Machine-learning estimates, not calculations

| crystal | method | remark | result |
|---|---|---|---|
| TaN(10-11) [P-62m] on a cubic ZrMo2(100) substrate | ML-r²SCAN+rVV10 | - | work of separation (WoS) 4.2 J m-2 |
| Im-3m Ta(110) on I-42d CuInS2(101) | ML-r²SCAN+rVV10 | this method failed a lab check: work of separation | work of separation (WoS) 2.89 J m-2 |
| fcc Al(100) on a monoclinic BiSe2(100) substrate | ML-r²SCAN+rVV10 | this method failed a lab check: work of separation | work of separation (WoS) 1.33 J m-2 |
| hexagonal perovskite Ba5Nb4O15(0001) on a cubic Ba2MgWO6(111) substrate | ML-r²SCAN+rVV10 | - | work of separation (WoS) 1.88 J m-2 |
| fcc Pb(111) on a TiO2(100) [P4_2/mnm] substrate | ML-r²SCAN+rVV10 | this method failed a lab check: work of separation | work of separation (WoS) 0.5 J m-2 |
| cubic RuSi(100) on a cubic PbSe(100) substrate | ML-r²SCAN+rVV10 | - | work of separation (WoS) 1.3 J m-2 |
| tetragonal MoSi2(110) on a rhombohedral Bi(01-15) substrate | ML-r²SCAN+rVV10 | - | work of separation (WoS) 1.33 J m-2 |
| Ca(001)/Si2N2O(010) | ML-r²SCAN+rVV10 | this method failed its lab check | interfacial cleavage energy 2.39 J m-2 |
| orthorhombic ScGe(010) on a cubic Ge(110) substrate | ML-r²SCAN+rVV10 | this method failed a lab check: work of separation | work of separation (WoS) 1.86 J m-2 |
| Fm-3m Co2FeAl(111) on Fm-3m NiSi2(111) | ML-r²SCAN+rVV10 | - | work of separation (WoS) 4.97 J m-2 |
| P63/mmc Hf(10-11) on Pm-3m LaPb3(100) | ML-r²SCAN+rVV10 | - | work of separation (WoS) 2.39 J m-2 |
| Pm-3n Nb3Pt(110) on Fm-3m Pt(110) | ML-r²SCAN+rVV10 | - | work of separation (WoS) 5.73 J m-2 |